cubic MgRhZn2 (Fm-3m) by ML-r²SCAN => ΔE_f -0.3 eV atom⁻¹
triclinic Ba3SrMn2H12O12 (P-1) by ML-r2SCAN+U and HSE06 => electronic part of the relative permittivity (ε_el) 2.9
hexagonal LiAu6Sn6(20-23) slab (P6/mmm) by ML-r²SCAN => surface energy σ 0.5 J m⁻²
monoclinic Y6RuTe5(010) slab (C2/m) by ML-r²SCAN => work function φ 3.2 eV
KTaO3/LaAl0.25Y0.75O3 heterostructure on a (001) SrTiO3 substrate by an ML model of a dielectric-dependent hybrid + SOC (remark: this method failed a lab check) => ΔE_c (LaAl0.25Y0.75O3 relative to KTaO3) 3.1 eV
orthorhombic BiCdZn2(221) slab (Cmcm) by ML-r²SCAN => work function φ 4.1 eV
orthorhombic Cu3AsS4 (010)/orthorhombic K2SO4 (001) heterojunction by ML-r2SCAN+rVV10 with HSE06 band edges => ΔE_v (Cu3AsS4 relative to K2SO4) 1.9 eV
In (001)/PtSe2 monolayer contact by ML-r2SCAN+rVV10 with HSE06 band edges (remark: this method failed a lab check) => n-type Schottky barrier height 0.7 eV
AlGaN2 (000-1)–Pt2Sn3 interface by ML-r2SCAN with HSE06 band edges (remark: this method failed a lab check) => n-type Schottky barrier height 2.6 eV
orthorhombic EuZrSe3 (Pnma), Eu–Se antisite pair, charge: 0 by ML-r2SCAN+rVV10 => ΔE for site exchange of a nearby atom pair 5.7 eV
Be3As3Mo (Fd-3m) by ML-r²SCAN => compression modulus 101 GPa
glassy SiO2-Al2O3-Y2O3 (24.3 mol% Al2O3 and 14.6 mol% Y2O3, balance SiO2) by ML-r²SCAN (remark: a learned potential made the glass) => estimated band gap (tail states included) 4.6 eV
HfIr3 on ZnO(0001) by ML-r2SCAN with HSE06 band edges (remark: this method failed a lab check) => n-type Schottky barrier height -0.7 eV
monoclinic Nb2O5 (C2/c), Co replacing Nb (Co(Nb)) by ML-HSE (remark: further charges may be stable) => acceptor ionization energy (-/0) 1.0 eV
tetragonal Ba15Sc10As8P12 (P4mm) by ML-r²SCAN => hole mass 1.2 m_e
HgS (P3221), Mg on Hg's site, in the growth that favours it most by ML-r2SCAN+rVV10 with HSE06 band edges (remark: further charges may be stable) => formation energy for E_F in the middle of the band gap 0.6 eV